Machine-learning estimates for real and hypothetical materials (not simulated directly)

Calculations on ScRuGa (Imma) with ML-r2SCAN meta-GGA yield a mean linear thermal expansion at 300 K of 10 ppm/K.